Rough figures, taken from calculations and perturbed at random.

The grain boundary segregation energy per defect for a (11-24) grain boundary in Ru with C in hole 2, according to approximate r²SCAN (Ansatz, on a learned potential's structure, mesh ang: 32), is about -1.05 eV.
Estimated segregation energy from bulk Si for Ga incorporated on Ge or Si sites at the boundary between the Si0.5Ge0.5 layer and the underlying Si(110) (1.19×10¹⁴ per cm²) (remark: the alloy is an ordered stand-in) (approximate r2SCAN meta-GGA): about -0.32 eV.
Approximate HSE06 hybrid DFT predicts the Eb (neutral pair from neutral constituents, positive = bound) for Ge on Si's site next to interstitial H in β-Si3N4 (P63/m) to be about 0.35 eV.
The approximate HSE06 hybrid DFT value of the interface segregation energy with respect to a bulk-like site in GaAs for C replacing As at the interface between Al0.5Ga0.5As and the GaAs(001) substrate (1.56×10¹⁴ per cm²) is -0.25 eV.
For the GaAs/Ge(110) heterojunction with B replacing an interfacial Ge atom (1.46×10¹⁴ per cm²), we find the approximate r2SCAN meta-GGA segregation energy from bulk Ge to be 0.02 eV.
Note on a pair made of substitutional Ga and substitutional Sn in diamond-cubic germanium (Fd-3m): lowest calculated energy vs. the NN pair (charge -1, separation 5.68 Å) with approximate r2SCAN meta-GGA is -0.2 eV.
With the approximate r²SCAN (Ansatz, on a learned potential's structure, mesh ang: 24, spin orbit: True) functional, the grain boundary segregation energy per defect for a 3-fold supercell of the tungsten Σ3(112) grain boundary with fluorine and silicon at interstitial positions 1 and 3, respectively, and sulfur replacing the compressed host atom works out to about -0.26 eV.
We report the approximate r2SCAN meta-GGA highest transition-state energy among solute hops for Ga migration by the vacancy mechanism in La2O3 (P-3m1, hexagonal, on La's site, paired with a vacancy of La, charge -3) as about 1.53 eV.
Checked the approximate r²SCAN (VASP, relaxed) ΦBn shift for wide model 2 of the a-Ti0.50(Si,Ge)0.50/Si0.5Ge0.5 interface with Sn_Ge in plane 5 (site 8, first shell of 1 Ge and 3 Si) and got 0.0 eV.
[approximate HSE06 + spin-orbit coupling] The dopant segregation energy referenced to the bulk for the Al dopant occupying Si site 3 in plane 1 of an amorphous Ti0.50Si0.50 contact to Si (4 Ti and 2 Si nearest neighbors, sample 6) is -1.2 eV.
If you need the segregation energy from bulk Ge for O in an interfacial interstitial site of the GaAs/Ge(110) heterostructure (1.46×10¹⁴ per cm²), approximate HSE06 hybrid DFT gives -0.18 eV.
The approximate r²SCAN (VASP, on a learned potential's structure, coarse mesh) grain boundary segregation energy per defect for a (10-11) grain boundary in Ru with C at interstitial site 1, in a 2-fold supercell is about -0.6 eV.
For monolayer TiS3 on Fe(110) (remark: the sheet didn't stay whole; this method failed a lab check: a barrier's change between two contacts, against spectra), we find the approximate r²SCAN+rVV10 with HSE06 band edges Schottky barrier to the valence band to be about 1.29 eV.
What does approximate r²SCAN+rVV10 with HSE06 band edges give for the conduction band offset (C relative to LaAlO3) of Fd-3m C (100) deposited on R-3c LaAlO3 (01-12)? 1.6 eV.
